## amorphous B73Hf14Au13 oxide
ML-r2SCAN with HSE06's shift results
remark: a learned potential made the glass; this method failed a lab check
predicted optical gap E_opt from Tauc extrapolation: 4.81 eV

## (TiO2)0.745(ZrO2)0.191(Ta2O5)0.064 glass
ML-r2SCAN with HSE06's shift results
remark: a learned potential made the glass; this method failed a lab check
predicted optical gap E_opt from Tauc extrapolation: 4.11 eV

## Al55Te45 glass
ML-r2SCAN with HSE06's shift results
remark: a learned potential made the glass; this method failed a lab check
predicted optical gap E_opt from Tauc extrapolation: 1.59 eV

## Ba9As18Se73 glass
ML-r2SCAN with HSE06's shift results
remark: a learned potential made the glass; this method failed a lab check
predicted optical gap E_opt from Tauc extrapolation: 1.59 eV

## amorphous W64Al36 oxynitride with 24% N
ML-r2SCAN with HSE06's shift results
remark: a learned potential made the glass; this method failed a lab check
predicted optical gap E_opt from Tauc extrapolation: 3.52 eV

## (Ga2O3)0.429(ZnO)0.357(WO3)0.214 glass
ML-r2SCAN with HSE06's shift results
remark: a learned potential made the glass; this method failed a lab check
predicted optical gap E_opt from Tauc extrapolation: 3.95 eV

## amorphous Bi54Pb46 oxide
ML-r2SCAN with HSE06's shift results
remark: a learned potential made the glass; this method failed a lab check
predicted optical gap E_opt from Tauc extrapolation: 2.83 eV

## Bi54Ti11Se35 glass
ML-r2SCAN with HSE06's shift results
remark: a learned potential made the glass; this method failed a lab check
predicted optical gap E_opt from Tauc extrapolation: 0.96 eV

## (Ta2O5)0.91(La2O3)0.09 glass
ML-r2SCAN with HSE06's shift results
remark: a learned potential made the glass; this method failed a lab check
predicted optical gap E_opt from Tauc extrapolation: 4.70 eV

## amorphous Zr96Y4 oxide
ML-r2SCAN with HSE06's shift results
remark: a learned potential made the glass; this method failed a lab check
predicted optical gap E_opt from Tauc extrapolation: 5.06 eV

## Hf0.61Ba0.39O1.054N0.37 glass
ML-r2SCAN with HSE06's shift results
remark: a learned potential made the glass; this method failed a lab check
predicted optical gap E_opt from Tauc extrapolation: 3.60 eV

## (SnO2)0.568(B2O3)0.235(WO3)0.198 glass
ML-r2SCAN with HSE06's shift results
remark: a learned potential made the glass; this method failed a lab check
predicted optical gap E_opt from Tauc extrapolation: 3.90 eV

## Ag48P11Se41 glass
ML-r2SCAN with HSE06's shift results
remark: a learned potential made the glass; this method failed a lab check
predicted optical gap E_opt from Tauc extrapolation: 1.17 eV

## non-crystalline Ga80As20 (at.%)
ML-r2SCAN with HSE06's shift results
remark: a learned potential made the glass; this method failed a lab check
predicted optical gap E_opt from Tauc extrapolation: 0.92 eV

## Si0.74In0.19Ti0.07O0.953N0.635 glass
ML-r2SCAN with HSE06's shift results
remark: a learned potential made the glass; this method failed a lab check
predicted optical gap E_opt from Tauc extrapolation: 3.62 eV

## (TiO2)0.876(Nb2O5)0.124 glass
ML-r2SCAN with HSE06's shift results
remark: a learned potential made the glass; this method failed a lab check
predicted optical gap E_opt from Tauc extrapolation: 4.03 eV

## Ge18Te73Se9 glass
ML-r2SCAN with HSE06's shift results
remark: a learned potential made the glass; this method failed a lab check
predicted optical gap E_opt from Tauc extrapolation: 0.67 eV

## Zr0.6Lu0.4O0.79N0.673 glass
ML-r2SCAN with HSE06's shift results
remark: a learned potential made the glass; this method failed a lab check
predicted optical gap E_opt from Tauc extrapolation: 3.13 eV

## In4Ge18Te78 glass
ML-r2SCAN with HSE06's shift results
remark: a learned potential made the glass; this method failed a lab check
predicted optical gap E_opt from Tauc extrapolation: 0.60 eV

## Zn8S92 glass
ML-r2SCAN with HSE06's shift results
remark: a learned potential made the glass; this method failed a lab check
predicted optical gap E_opt from Tauc extrapolation: 2.33 eV

## (SiO2)0.621(Y2O3)0.317(Al2O3)0.062 glass
ML-r2SCAN with HSE06's shift results
remark: a learned potential made the glass; this method failed a lab check
predicted optical gap E_opt from Tauc extrapolation: 6.28 eV

## amorphous Al24As14Te62
ML-r2SCAN with HSE06's shift results
remark: a learned potential made the glass; this method failed a lab check
predicted optical gap E_opt from Tauc extrapolation: 0.95 eV

## amorphous Te67La33 oxide
ML-r2SCAN with HSE06's shift results
remark: a learned potential made the glass; this method failed a lab check
predicted optical gap E_opt from Tauc extrapolation: 3.78 eV

## Si0.98Sc0.02O0.595N0.93 glass
ML-r2SCAN with HSE06's shift results
remark: a learned potential made the glass; this method failed a lab check
predicted optical gap E_opt from Tauc extrapolation: 4.70 eV

## (Ta2O5)0.76(Bi2O3)0.24 glass
ML-r2SCAN with HSE06's shift results
remark: a learned potential made the glass; this method failed a lab check
predicted optical gap E_opt from Tauc extrapolation: 4.34 eV

## amorphous Al69Ni31 oxide
ML-r2SCAN with HSE06's shift results
remark: a learned potential made the glass; this method failed a lab check
predicted optical gap E_opt from Tauc extrapolation: 4.55 eV

## (ZnO)0.491(SiO2)0.339(P2O5)0.17 glass
ML-r2SCAN with HSE06's shift results
remark: a learned potential made the glass; this method failed a lab check
predicted optical gap E_opt from Tauc extrapolation: 4.94 eV

## (In2O3)0.705(HfO2)0.214(Nb2O5)0.08 glass
ML-r2SCAN with HSE06's shift results
remark: a learned potential made the glass; this method failed a lab check
predicted optical gap E_opt from Tauc extrapolation: 2.84 eV

## La0.41Al0.31Hf0.28O1.362N0.186 glass
ML-r2SCAN with HSE06's shift results
remark: a learned potential made the glass; this method failed a lab check
predicted optical gap E_opt from Tauc extrapolation: 4.32 eV

## Fe44Te36Se15S5 glass
ML-r2SCAN with HSE06's shift results
remark: a learned potential made the glass; this method failed a lab check
predicted optical gap E_opt from Tauc extrapolation: 1.38 eV

## In34As16Se50 glass
ML-r2SCAN with HSE06's shift results
remark: a learned potential made the glass; this method failed a lab check
predicted optical gap E_opt from Tauc extrapolation: 1.12 eV

## amorphous Ta37La32Nb31 oxide
ML-r2SCAN with HSE06's shift results
remark: a learned potential made the glass; this method failed a lab check
predicted optical gap E_opt from Tauc extrapolation: 4.61 eV